InAlSeS2 in Cmc21, (010) facet
functional: an ML model of the study of adsorption in HSE06 (starting from r2SCAN's structures)
adsorption energy E_ads of CO calculated with the HSE06 hybrid functional: -0.06 eV

Cu(100)–monolayer WSSe (S side down) interface
functional: ML-r2SCAN+rVV10
work of separation without relaxation: 0.96 J/m²

W(110) on Na2O(111) (antifluorite structure)
functional: ML-r2SCAN+rVV10
remark: this method failed a lab check
work of separation: 0.61 J/m²

Bi7Cu8Ag(P2Se6)8 in C2
functional: ML-HSE06+D3
enthalpy of formation: -0.19 eV atom⁻¹

amorphous Sb27Te17Se56
functional: ML-r2SCAN+D3
remark: a learned potential made the glass
predicted bandgap without tail states: 1.07 eV

KCo3O6 in C2/m
functional: ML-r2SCAN+U and PBEsol+U
clamped-ion dielectric permittivity ε(∞): 6.83

O solute in Co at 500 K
functional: ML-r²SCAN
grain boundary segregation free energy: -1.05 eV

TiAl3/β-Ga2O3(001) metal-semiconductor junction
functional: ML-r2SCAN with HSE06 band edges
remark: this method failed a lab check
n-SBH: -0.11 eV